Machine-learning estimates for materials that may not exist.

Task: estimate the ML-r²SCAN result for neutral v$_{\mathrm{W}}$ in sodium indium tungstate (#13) (W-rich chemical potentials).
Answer: defect formation energy 14.02 eV

Task: estimate the ML-r2SCAN+rVV10 result for neutral v$_{\mathrm{Ta}}$ in TaPt$_{2}$Pd (#139) (Ta-rich chemical potentials).
Answer: defect formation energy 3.15 eV

Task: estimate the ML-HSE06 result for neutral v$_{\mathrm{O}}$ in GeSnO$_{4}$ (#63) (O-rich chemical potentials).
Answer: defect formation energy 3.58 eV

Task: estimate the ML-r²SCAN result for neutral v$_{\mathrm{Ni}}$ in ScTiNi$_{2}$Pd$_{4}$ (#139) (Ni-rich chemical potentials).
Answer: defect formation energy 1.23 eV

Q: What does ML-r²SCAN give for neutral v$_{\mathrm{Pt}}$ in NbPt$_{5}$Al (#123) (Pt-rich chemical potentials)?
A: The defect formation energy is 1.72 eV.

Task: estimate the ML-r²SCAN result for neutral v$_{\mathrm{Ti}}$ in Mg$_{3}$TiCo$_{2}$ (#227) (Ti-rich chemical potentials).
Answer: defect formation energy 2.62 eV

Task: estimate the ML-r²SCAN result for neutral v$_{\mathrm{Pd}}$ in Pd$_{2}$ZrMg (#225) (Pd-rich chemical potentials).
Answer: defect formation energy 1.76 eV

Q: What does ML-r²SCAN give for a neutral Bi vacancy in Ca2Bi2O2Te3 (C2/m) (Bi-rich)?
A: The defect formation energy is 2.66 eV.

Q: What does ML-r²SCAN give for a neutral Ce vacancy in CeNb2C3 (R-3m) (Ce-rich)?
A: The defect formation energy is 3.58 eV.

Q: What does ML-r²SCAN give for neutral v$_{\mathrm{Mn}}$ in EuZr$_{3}$Mn$_{2}$Fe$_{3}$P$_{5}$ (#99) (Mn-rich chemical potentials)?
A: The defect formation energy is 0.73 eV.

Task: estimate the ML-r²SCAN result for neutral v$_{\mathrm{P}}$ in Ba$_{6}$GeAsP$_{2}$ (#136) (P-rich chemical potentials).
Answer: defect formation energy 1.85 eV

Task: estimate the ML-r²SCAN result for neutral v$_{\mathrm{Ru}}$ in MoRu$_{2}$B$_{2}$ (#139) (Ru-rich chemical potentials).
Answer: defect formation energy 2.11 eV

Q: What does ML-r2SCAN+rVV10 give for a neutral Cl vacancy in Fr15K12H10Au3Cl14 (P-1) (Cl-rich)?
A: The defect formation energy is 4.76 eV.

Q: What does ML-r2SCAN+rVV10 give for neutral v$_{\mathrm{Al}}$ in GaAlP$_{2}$ (#160) (Al-rich chemical potentials)?
A: The defect formation energy is 5.46 eV.

Q: What does ML-r2SCAN+rVV10 give for neutral v$_{\mathrm{S}}$ in Eu$_{8}$Si$_{7}$Ag$_{8}$SnS$_{32}$ (#19) (S-rich chemical potentials)?
A: The defect formation energy is 0.45 eV.

Q: What does ML-r²SCAN give for neutral v$_{\mathrm{Li}}$ in LiMg$_{2}$In (#225) (Li-rich chemical potentials)?
A: The defect formation energy is 0.35 eV.